Estimated by a model fitted to DFT

* trigonal BeF2 (10-10) with a cubic LaZn (111) overlayer: ML-predicted r2SCAN+rVV10 (remark: this method failed a lab check: work of separation) work of separation 0.86 J/m²
* Sr(111) on SrF2(111) (fluorite structure): ML-predicted r2SCAN+rVV10 (remark: this method failed a lab check: a work of adhesion's change between two substrates) work of separation 0.49 J/m²
* trigonal BaMg2P2 (0001) with a tetragonal LaCuOS (101) overlayer: ML-predicted r2SCAN+rVV10 work of separation 1.02 J/m²
* cubic InP (110) with a monoclinic Nb2Se3 (10-1) overlayer: ML-predicted r2SCAN+rVV10 (remark: this method failed a lab check: work of separation) work of separation 0.42 J/m²
* rhombohedral RbDyO2 (10-14) with a cubic LaH2 (111) overlayer: ML-predicted r2SCAN+rVV10 (remark: this method failed a lab check: work of separation) work of separation 0.94 J/m²
* rhombohedral Ni3S2 (10-11) with a hcp Tl (10-10) overlayer: ML-predicted r2SCAN+rVV10 work of separation 1.04 J/m²
* film of Na (110) on Ta-terminated tungsten carbide-structured TaN (10−11): ML-predicted r2SCAN+rVV10 (remark: this method has passed no lab check, and failed one on pairs that react) work of separation 1.34 J/m²
* cubic PbTe (100) with a rutile RuO2 (100) overlayer: ML-predicted r2SCAN+rVV10 (remark: this method failed a lab check: work of separation) work of separation 0.74 J/m²
* Pm-3m ScAl3(100) on P-3m1 CaMg2Bi2(0001): ML-predicted r2SCAN+rVV10 (remark: this method failed a lab check: work of separation) work of separation 1.11 J/m²
* P42/mnm TaO2(100) on I-4 Ti3Ge(110): ML-predicted r2SCAN+rVV10 work of separation 2.2 J/m²
* cubic Laves phase PrPt2 (100) with an orthorhombic CoB (110) overlayer: ML-predicted r2SCAN+rVV10 work of separation 3.82 J/m²
* film of AgMg (110) on N-terminated ε-TaN-structured TaN (11−21): ML-predicted r2SCAN+rVV10 (remark: this method has passed no lab check, and failed one on pairs that react) work of separation 2.01 J/m²
* B27-TiB (101) with an AlB2-type YSi2 (11-20) overlayer: ML-predicted r2SCAN+rVV10 work of separation 3.05 J/m²
* cubic LuMg (110) with a CsCl-type TmTl (111) overlayer: ML-predicted r2SCAN+rVV10 work of separation 2 J/m²
* film of Na (110) on ZrO2-terminated BaZrO3 (001): ML-predicted r2SCAN+rVV10 (remark: this method failed a lab check: a work of adhesion's change between two substrates) work of separation 0.69 J/m²
* tetragonal SrGa4 (101) with a tetragonal Sn (101) overlayer: ML-predicted r2SCAN+rVV10 work of separation 1.19 J/m²
* rhombohedral RbHoSe2 (10-14) with an antifluorite Mg2Si (110) overlayer: ML-predicted r2SCAN+rVV10 work of separation 0.79 J/m²
* hexagonal Cr2AlC (10-10) with a hexagonal Ta4AlC3 (0001) overlayer: ML-predicted r2SCAN+rVV10 work of separation 3.11 J/m²
* L12 HfIr3 (111) with a hexagonal Nb2AlC (0001) overlayer: ML-predicted r2SCAN+rVV10 work of separation 5.67 J/m²
* orthorhombic Sr2SnS4 (100) with a cubic Li2Se (110) overlayer: ML-predicted r2SCAN+rVV10 work of separation 0.63 J/m²
* tetragonal Ti2N (110) with a hexagonal Pt2B (10-10) overlayer: ML-predicted r2SCAN+rVV10 work of separation 5.4 J/m²
* hexagonal La10Si8O3 (10-10) with a cubic Pd3Sn (111) overlayer: ML-predicted r2SCAN+rVV10 work of separation 2.52 J/m²
* tetragonal CoSn2 (101) with a hexagonal CuS (0001) overlayer: ML-predicted r2SCAN+rVV10 work of separation 1.19 J/m²
* cubic HfW2 (111) with a cubic MgAg (100) overlayer: ML-predicted r2SCAN+rVV10 work of separation 3.21 J/m²
* cubic C (110) with a rhombohedral NaNO3 (10-11) overlayer: ML-predicted r2SCAN+rVV10 work of separation 0.36 J/m²
* Pm-3m YAg(110) on Pnma IrSi(101): ML-predicted r2SCAN+rVV10 work of separation 2.98 J/m²
* tetragonal Th2N2Te (101) with a trigonal SrZn2P2 (0001) overlayer: ML-predicted r2SCAN+rVV10 work of separation 1.07 J/m²
* rhombohedral AgScO2 (0001) with a fcc Ag (110) overlayer: ML-predicted r2SCAN+rVV10 (remark: this method failed a lab check: work of separation) work of separation 1.71 J/m²
* film of Mg (0001) on C49-structured TiSi2 (001): ML-predicted r2SCAN+rVV10 (remark: this method has passed no lab check, and failed one on pairs that react) work of separation 1.79 J/m²
* cubic VN (100) with a tetragonal TaP (101) overlayer: ML-predicted r2SCAN+rVV10 work of separation 1.68 J/m²
* Pnma Ni3B(010) on P63/mmc Li3P(10-10): ML-predicted r2SCAN+rVV10 (remark: this method failed a lab check: work of separation) work of separation 2.08 J/m²
* hexagonal CuScO2 (11-20) with a β-TeO3 (01-12) overlayer: ML-predicted r2SCAN+rVV10 work of separation 1.99 J/m²